Machine-learning estimates, not calculations

Formula, Symmetry, Case, Functional, Remark, Result
3C-SiC, -, substitutional zinc on the carbon sublattice beside substitutional phosphorus on the silicon sublattice, estimated HSE06, -, fixed-charge binding energy (q = 0) 1.53 eV
α-Al2O3, -, Mn occupying one Al site adjacent to a single Zn atom replacing Al, ML-predicted HSE06, -, fixed-charge binding energy (q = +2) 0.43 eV
"Hf0.5Zr0.5O2 in hafnia's polar orthorhombic form, with Hf and Zr in alternate (001) planes", -, complex of Lu on the Zr site and interstitial H, ML-predicted HSE06, shallow levels aren't counted, ε(0/-2) − E_V 4.06 eV
silicon, -, Fe at an interstitial site immediately neighbouring an extra H atom between lattice sites, surrogate HSE06, -, neutral complex dissociation energy 1.61 eV
rutile SnO2, -, N_O substitutional defect and Li at a site normally held by Sn side by side, ML-estimated HSE06, -, stabilization energy of the pair in Li_Sn(-1) + N_O(0) → Li_Sn–N_O(-1) 1.76 eV
baddeleyite (ZrO2), -, interstitial Ni atom paired with substitutional Ga on the Zr site at nearest-neighbour distance, estimated HSE06, -, reaction energy gain for Ga_Zr(-1) + Ni_i(-1) → Ga_Zr–Ni_i(-2) 0.71 eV
zinc-blende GaAs, -, 1NN complex of a single Sn atom replacing Ga with Sb substituting for Ga, ML-estimated HSE06, shallow levels aren't counted, transition level above valence band (+2/+1) 1.28 eV
ZnO, P63mc, "vacancy-mediated Ti diffusion, wurtzite, on Zn's site, paired with a vacancy of Zn, charge 0", estimated HSE06, -, rate-limiting migration barrier 1.54 eV
wurtzite AlN, P63mc, Mn_Al substitutional defect next to a single Ge atom replacing Al, ML-estimated HSE06, shallow levels aren't counted, charge transition level (+3/+2) below the conduction band minimum 5.52 eV
α-quartz SiO2, -, complex of silver at a silicon site and a Hf_Si substitution, ML-HSE06, -, binding energy associated with Ag_Si(-3) + Hf_Si(0) → Ag_Si–Hf_Si(-3) 0.22 eV
alpha-CaF2, -, Mo on Ca's site next to a vacancy of Ca, ML-HSE06, -, binding energy for Mo_Ca(+2) + v_Ca(-1) → Mo_Ca–v_Ca(+1) 0.99 eV
cubic diamond (C), -, nearest-neighbor pair of a Co_i interstitial and Be at a C site, estimated HSE06, -, E_B (neutral) 5.86 eV